According to ML-DFT (r2SCAN), LaSn3 on GaN(000-1) has a specific interface energy γ_i of 0.92 J/m².